Machine-learning estimates, not calculations

surrogate r²SCAN+rVV10 gives a film of copper niobium selenide (100) (P-43m) on Ga2AsP(001) (P-4m2) [zincblende (100)] a work of separation of 0.89 J/m².

surrogate r²SCAN+rVV10 predicts that a film of titanium(0001) (P63/mmc) on cadmium diphosphide (010) (Pna21) (remark: this method failed a lab check: work of separation) has a work of separation of 2.82 J/m².